{"compound": "La4Gd3BiS4O8", "space_group": "P63/m", "system": "(10-11)-oriented surface, from the bulk band edges", "method": "ML-r2SCAN+U", "ionization energy [eV]": 4.7}
{"compound": "CdZnTe2", "space_group": "P-4m2", "system": "(001)-oriented surface, from the bulk band edges", "method": "ML-r2SCAN+rVV10", "ionization energy [eV]": 5.2}
{"compound": "ScFe4Sb3Mo6P2S10", "space_group": "P-1", "system": "(112)-oriented surface, from the bulk band edges", "method": "ML-r²SCAN", "ionization energy [eV]": 5.0}
{"compound": "Ag3In2(VO4)3", "space_group": "C2/c", "system": "(010)-oriented surface, from the bulk band edges", "method": "ML-r²SCAN", "ionization energy [eV]": 6.5}
{"compound": "CrAlO3", "space_group": "R-3c", "system": "(11-20)-oriented surface, from the bulk band edges", "method": "ML-r2SCAN+U", "ionization energy [eV]": 6.8}
{"compound": "Rb2NaCo(CN)6", "space_group": "P21/c", "system": "(001)-oriented surface, from the bulk band edges", "method": "ML-r²SCAN", "ionization energy [eV]": 7.2}
{"compound": "Rb2Mo2O7", "space_group": "P-3m1", "system": "(0001)-oriented surface, from the bulk band edges", "method": "ML-HSE06", "ionization energy [eV]": 7.4}
{"compound": "CaO2", "space_group": "C2/c", "system": "(110) surface, from the bulk band edges", "method": "ML-HSE06", "ionization energy [eV]": 6.0}
{"compound": "ScSe2", "space_group": "C2/m", "system": "(001)-oriented surface, from the bulk band edges", "method": "ML-HSE06", "ionization energy [eV]": 5.6}
{"compound": "MgGe2O5", "space_group": "P-1", "system": "(100)-oriented surface, from the bulk band edges", "method": "ML-r²SCAN", "ionization energy [eV]": 8.0}
{"compound": "Ga2AlSb3", "space_group": "I-4m2", "system": "(112)-oriented surface, from the bulk band edges", "method": "ML-HSE06", "ionization energy [eV]": 4.9}
{"compound": "Na3TmCl6", "space_group": "P21/c", "system": "(10-1)-oriented surface, from the bulk band edges", "method": "ML-r2SCAN+rVV10", "remark": "4f levels left out", "ionization energy [eV]": 8.1}